Rough figures, taken from calculations and perturbed at random

Task: estimate the approximate HSE06 result for Ca on Ga's site next to Sc on Ga's site in wurtzite GaN (P63mc).
Answer: reaction energy gain for Ca_Ga(0) + Sc_Ga(0) → Ca_Ga–Sc_Ga(0) 0.05 eV

Task: estimate the approximate HSE06 result for a nearest-neighbor pair of substitutional C on the Si sublattice and C at a Si site in 3C-SiC (F-43m).
Answer: transition level below conduction band (+2/+1) 2.63 eV

Q: What does approximate HSE06 give for a V_Zr vacancy in HfZrO4 (Pc) (an ordered alloy) (remark: the host may rearrange around v_Zr(-1); v_Zr can rearrange into a lower defect)?
A: The position of the -1/-2 level above the VBM is 1.66 eV.

Q: What does approximate HSE06 give for the nearest-neighbour configuration of the N_P substitutional defect and N on the P sublattice in zinc-blende GaP (F-43m)?
A: The binding energy (positive if they attract) (N_P(0) + N_P(0) → N_P–N_P(0)) is -0.39 eV.

Task: estimate the approximate HSE06 result for the Au_Si-H_i pair in silicon.
Answer: binding energy (positive if they attract) (Au_Si(-1) + H_i(+1) → Au_Si–H_i(0)) 1.33 eV

Task: estimate the approximate HSE06 result for Ge on the In site next to Zn replacing an In atom in bixbyite In2O3.
Answer: neutral complex dissociation energy 2.7 eV

Task: estimate the approximate HSE06 result for interstitial O atoms in charge state 0 in bulk 2H-MoS2.
Answer: diffusion barrier (within the (0 0 1) plane) 2.11 eV

Task: estimate the approximate HSE06 result for a complex of an In_Hf substitution and a Zr_Hf substitution in monoclinic HfO2.
Answer: 0/-1 ionization level above the VBM 0.43 eV